crystal	symmetry	functional	η_max of an ideal 0.5 μm thick solar cell (direct transitions only) [%]
V2Na2PoO6	C2/m, No. 12	ML-r2SCAN shifted to the HSE06 gap	12.5
HfZn4Y2O4S5	P-4m2, No. 115	ML-r2SCAN shifted to the HSE06 gap	0.3
InBiTeS2	P21/m, No. 11	ML-r2SCAN+rVV10 shifted to the HSE06 gap	21.5
AgYSeS	P21, No. 4	ML-r2SCAN shifted to the HSE06 gap	9.6
Li2Si3O7	Pbcm	ML-r2SCAN shifted to the HSE06 gap	0.0
InLi2SbS4	Pmn21, No. 31	ML-r2SCAN+rVV10 shifted to the HSE06 gap	5.0
Rb2TcH9	P-62m	ML-r2SCAN shifted to the HSE06 gap	0.0
InCuSr2O3Se	P4/nmm, No. 129	ML-r2SCAN shifted to the HSE06 gap	18.2
Dy4O5Se	P-3m1, No. 164	ML-r2SCAN+rVV10 shifted to the HSE06 gap	0.5
Au2Rh2SeS3	C2	ML-r2SCAN shifted to the HSE06 gap	21.7
BiCs	P21/c, No. 14	ML-r2SCAN+rVV10 shifted to the HSE06 gap	26.8
K2TeSe3	P21/c	ML-r2SCAN shifted to the HSE06 gap	8.1